Pm-3m Sc3InN(110) on P63mc CdSe(10-10) by ML-r2SCAN+rVV10 with HSE06 band edges (remark: this method failed a lab check) → E_c − E_F at the interface -0.2 eV
BL AgS₂Br by ML-r2SCAN+rVV10 (remark: this method failed a lab check) → work of separation 0.27 J/m2
Zn(0001)–FeSi-type RhSi(110) interface by ML-r2SCAN+rVV10 (remark: this method failed a lab check) → work of separation 1.7 J/m2
amorphous As26Ga17Te57 by ML-r2SCAN+D3 (remark: a learned potential made the glass) → form. energy 0.0 eV/atom
amorphous 63.9Ta₂O₅·36.1BaO by ML-r2SCAN with HSE06's shift (remark: a learned potential made the glass; this method failed a lab check) → estimated Tauc bandgap E_g 4.8 eV
Ca₉Mn₂PbCl₂₄ (R3̄m) by ML-DFT-HSE06 → estimated band gap 4.9 eV
amorphous Ga₀.₈In₀.₂O₁.₅ gate dielectric on SiGe₃ by ML-r2SCAN with hybrid band edges (remark: a learned potential made the glass; this method failed a lab check) → E_c(insulator) - E_c(semiconductor) -0.4 eV
CoTi₆N₃ (I4̄) by ML-DFT-r2SCAN → estimated band gap 0.0 eV